Surrogate-model predictions for known or invented materials (not simulated directly).

Q: What does ML-r2SCAN+rVV10 give for Ba4GeBr4 [C2/m]?
A: The hole density of states mass is 3.3 m_e.

Q: What does ML-r2SCAN+U give for SrNi4Rh2C4O16 [P-1]?
A: The hole density of states mass is 7 m_e.

Task: estimate the ML-r2SCAN+rVV10 result for Sr4GeSI2 [P2/m].
Answer: hole density of states mass 1.1 m_e

Q: What does ML-r2SCAN+U give for Ba2Ra5Ni3Te3O25 [P312]?
A: The hole density of states mass is 8 m_e.

Q: What does ML-r2SCAN+rVV10 give for Co2H8Mn2N2Se2 [Pbca]?
A: The hole density of states mass is 6 m_e.

Q: What does ML-DFT-r2SCAN give for AlBF4 [I-42m]?
A: The hole density of states mass is 7 m_e.

Q: What does ML-DFT-r2SCAN give for Na6O(NbO4)I [F-43m]?
A: The hole density of states mass is 35 m_e.

Q: What does ML-r2SCAN+rVV10 give for SrSnSi2S6 [C2/c]?
A: The hole density of states mass is 2.7 m_e.

Q: What does ML-DFT-r2SCAN give for SrCuF4 [I41/a]?
A: The hole density of states mass is 26 m_e.

Q: What does ML-DFT-r2SCAN give for Cu2LuIO6 [Fm-3m]?
A: The hole density of states mass is 11 m_e.

Task: estimate the ML-r2SCAN+U result for Cd2YAlSe2O7 [Ima2].
Answer: hole density of states mass 5 m_e

Q: What does ML-r2SCAN+rVV10 give for Bi4MoS4O4 [Fmmm]?
A: The hole density of states mass is 1.7 m_e.

Q: What does ML-DFT-r2SCAN give for NaRbCrO4 [P21/m]?
A: The hole density of states mass is 10 m_e.

Task: estimate the ML-DFT-r2SCAN result for PbGeF [R-3m].
Answer: hole density of states mass 1.1 m_e

Task: estimate the ML-DFT-r2SCAN result for Sr5TaN5 [C2/m].
Answer: hole density of states mass 3.5 m_e

Q: What does ML-r2SCAN+rVV10 give for C17H19IrOS [P-1]?
A: The hole density of states mass is 9 m_e.

Q: What does ML-r2SCAN+rVV10 give for LiAgI2O6 [Cmce]?
A: The hole density of states mass is 9 m_e.

Q: What does ML-DFT-r2SCAN give for SrHg(CO3)2 [R-3]?
A: The hole density of states mass is 8 m_e.

Task: estimate the ML-DFT-r2SCAN result for RaSO3 [P21/m].
Answer: hole density of states mass 6 m_e

Q: What does ML-DFT-r2SCAN give for La2NdPa2S2N5 [I4/mmm]?
A: The hole density of states mass is 1.6 m_e.

Task: estimate the ML-DFT-r2SCAN result for YMg3SeF7 [C2/m].
Answer: hole density of states mass 6 m_e

Task: estimate the ML-DFT-r2SCAN result for RbCaAlO3 [P63/mmc].
Answer: hole density of states mass 5 m_e

Q: What does ML-DFT-r2SCAN give for CaAgF3 [R3c]?
A: The hole density of states mass is 25 m_e.

Task: estimate the ML-r2SCAN+rVV10 result for Ge18H22F2O4 [P-1].
Answer: hole density of states mass 2.5 m_e

Task: estimate the ML-r2SCAN+rVV10 result for C15H14Br2N2Si [P-1].
Answer: hole density of states mass 7 m_e

Task: estimate the ML-r2SCAN+rVV10 result for GaTiO2(AsO4) [P-1].
Answer: hole density of states mass 7 m_e

Q: What does ML-DFT-r2SCAN give for Ac(SeO3)(OH) [P-1]?
A: The hole density of states mass is 6 m_e.

Q: What does ML-r2SCAN+rVV10 give for C6H10Cl2N4 [P21/c]?
A: The hole density of states mass is 7 m_e.

Q: What does ML-r2SCAN+rVV10 give for C10H15CaNO9P2 [P-1]?
A: The hole density of states mass is 11 m_e.

Task: estimate the ML-DFT-r2SCAN result for Ba3(AlO3)2 [C2/m].
Answer: hole density of states mass 4 m_e

Task: estimate the ML-r2SCAN+U result for CuAl2(PO4)3 [P-1].
Answer: hole density of states mass 10 m_e

Q: What does ML-r2SCAN+U give for NiSrO2 [R-3m]?
A: The hole density of states mass is 5 m_e.